# Output of a DFT surrogate for known or invented materials

ML-DFT (r2SCAN) run on orthorhombic Na3Zr7ZnCo4B6Ru15 [#65] finished: plasma frequency ωp = 2.6 eV
ML-DFT (r2SCAN) run on orthorhombic Mn2Ba4O7 [#64] finished: estimated bandgap = 1.9 eV
ML-DFT (r2SCAN) run on CoSi on AlGaN2(10-10) finished: interfacial energy per unit area (γ_int) = 2.2 J m⁻²
ML-r²SCAN with hybrid band edges run on a-Tm2O3 on AlGaAs2 (remark: a learned potential made the glass; this method failed a lab check; 4f levels left out) finished: conduction band offset (insulator relative to the semiconductor) = 1.1 eV
ML-r²SCAN+rVV10 with HSE06 band edges run on Cd (0001)/fluorite-structured SrF2 (110) interface finished: n-type barrier height = 3.7 eV
ML-r²SCAN+rVV10 run on amorphous Fe38H29Si33 (density 2.353 g/cm³) (remark: a learned potential made the glass) finished: formation energy per atom = 0.2 eV atom⁻¹
ML-DFT (r2SCAN) run on rhombohedral ZnSiO3 (zinc metasilicate) [#148], T = 300 K finished: lattice thermal conductivity without isotope scattering = 12 W/m·K
ML-r²SCAN+rVV10 run on triclinic C12H17NO3S [#2] finished: mh = 11 m₀
ML-DFT (r2SCAN) run on tetragonal ordered W0.5Mo0.5Ni7 [#123] finished: bulk modulus B = 236 GPa
ML-r²SCAN+U run on rhombohedral CoSnB2O6 [#148] finished: bulk modulus B = 169 GPa
ML-r²SCAN+D3 run on amorphous Ge19Se76Si5 (remark: a learned potential made the glass) finished: estimated bandgap energy with band tails omitted = 1.8 eV
ML-r²SCAN+U run on triclinic Cu3VSr3O8 [#2] finished: bulk modulus B = 104 GPa